Estimates for ideal, clean interfaces

formula & theory & remark & result \\
\hline
FePd(101) [P4/mmm] on top of Si3N4(10-10) [P6_3/m] & ML-r2SCAN+rVV10 & this method failed a lab check: work of separation & interface separation energy 2.46 J/m² \\
YbPd(110) [Pm-3m] on top of Ge(110) [Fd-3m] & ML-r2SCAN+rVV10 & this method failed a lab check: work of separation & interface separation energy 2.27 J/m² \\
CaAg(010) [Cmcm] on top of LiPb(10-11) [R-3m] & ML-r2SCAN+rVV10 & - & interface separation energy 1.23 J/m² \\
Pm-3m RuAl(111) on P-3m1 SnSe2(0001) & ML-r2SCAN+rVV10 & this method failed a lab check: work of separation & interface separation energy 2.78 J/m² \\
LaCuO2(01-12) [R-3m] on top of Sr3P4(110) [Fdd2] & ML-r2SCAN+rVV10 & - & interface separation energy 1.01 J/m² \\
P42/mnm CoGa3(001) on Fm-3m NbC(100) & ML-r2SCAN+rVV10 & - & interface separation energy 2.3 J/m² \\
R-3m Y2C(0001) on I-42d ZnSnP2(101) & ML-r2SCAN+rVV10 & this method failed a lab check: work of separation & interface separation energy 2.29 J/m² \\
PdTe(10-10) [P6_3/mmc] on top of Nb5Ge3(110) [I4/mcm] & ML-r2SCAN+rVV10 & - & interface separation energy 2.78 J/m² \\
Y2BiO2(001) [I4/mmm] on top of Cr3C(011) [Pnma] & ML-r2SCAN+rVV10 & - & interface separation energy 2.77 J/m² \\
NiAs(10-10) [P6_3/mmc] on top of Sr2TiO4(110) [I4/mmm] & ML-r2SCAN+rVV10 & this method failed a lab check: work of separation & interface separation energy 0.45 J/m² \\
Hf5Ge3(0001) [P6_3/mcm] on top of MnSb(10-11) [P6_3/mmc] & ML-r2SCAN+rVV10 & - & interface separation energy 2.78 J/m² \\
Pm-3m VTc(110) on Pm-3m TmIn3(110) & ML-r2SCAN+rVV10 & - & interface separation energy 2.84 J/m² \\
CoSn(20-21) [P6/mmm] on top of AlInN2(110) [Pmc2_1] [wurtzite (10-10)] & ML-r2SCAN+rVV10 & this method failed a lab check: work of separation & interface separation energy 1.74 J/m² \\
TaAs(103) [I4_1md] on top of LuIr2(110) [Fd-3m] & ML-r2SCAN+rVV10 & - & interface separation energy 3.22 J/m² \\
AlF3(0001) [R-3c] on top of RbLuSe2(0001) [R-3m] & ML-r2SCAN+rVV10 & - & interface separation energy 0.38 J/m² \\
SrNiF6(10-10) [R-3m] on top of YVO4(100) [I4_1/amd] & ML-r2SCAN+rVV10 & - & interface separation energy 0.68 J/m² \\
Ni2Si(100) (Co2Si type)/In(101) interface & ML-r2SCAN+rVV10 & this method has passed no lab check, and failed one on pairs that react & work of interfacial separation per unit area 2.13 J/m² \\
NaMgF3(010) [Pnma] on top of CuCl(100) [F-43m] & ML-r2SCAN+rVV10 & - & interface separation energy 0.47 J/m² \\
WC(10-10) [P-6m2] on top of TiSb2(110) [I4/mcm] & ML-r2SCAN+rVV10 & - & interface separation energy 2.9 J/m² \\
Pmmn Ag3Sn(021) on P212121 Ag2SiO3(011) & ML-r2SCAN+rVV10 & this method failed a lab check: work of separation & interface separation energy 1.56 J/m² \\
Pd(111) [Fm-3m] on top of BaMg2Bi2(10-11) [P-3m1] & ML-r2SCAN+rVV10 & this method failed a lab check: work of separation & interface separation energy 1.97 J/m² \\
Ir2Si(010) [Pnma] on top of Sc2S3(001) [Fddd] & ML-r2SCAN+rVV10 & this method failed a lab check: work of separation & interface separation energy 1.34 J/m² \\
V3Si(100) [Pm-3n] on top of NaI(100) [Fm-3m] & ML-r2SCAN+rVV10 & this method failed a lab check: work of separation & interface separation energy 0.95 J/m² \\
RuAl2(101) [Fddd] on top of AlN(10-10) [P6_3mc] & ML-r2SCAN+rVV10 & - & interface separation energy 2.19 J/m² \\
WO3(001) [P4/nmm] on top of SrO(100) [Fm-3m] & ML-r2SCAN+rVV10 & - & interface separation energy 0.43 J/m² \\
YbIn(110) [Pm-3m] on top of NaO(10-10) [P-62m] & ML-r2SCAN+rVV10 & this method failed a lab check: work of separation & interface separation energy 1.45 J/m² \\
HoTl(100) [Pm-3m] on top of HfRu(100) [Pm-3m] & ML-r2SCAN+rVV10 & - & interface separation energy 4.04 J/m² \\
P63/mmc Nb2AlC(0001) on R-3m Sb2Te3(0001) & ML-r2SCAN+rVV10 & this method failed a lab check: work of separation & interface separation energy 2.08 J/m² \\
LaSn3(111) [Pm-3m] on top of PtS(100) [P4_2/mmc] & ML-r2SCAN+rVV10 & this method failed a lab check: work of separation & interface separation energy 2.19 J/m² \\
YSi2(001) [I4_1/amd] on top of Na2Se(111) [Fm-3m] & ML-r2SCAN+rVV10 & this method failed a lab check: work of separation & interface separation energy 0.43 J/m² \\
Pb(111) [Fm-3m] on top of BaBiO3(10-1) [C2/m] & ML-r2SCAN+rVV10 & this method failed a lab check: work of separation & interface separation energy 1.19 J/m² \\
MgCu2(100) [Fd-3m] on top of ErSb(100) [Fm-3m] & ML-r2SCAN+rVV10 & - & interface separation energy 1.66 J/m² \\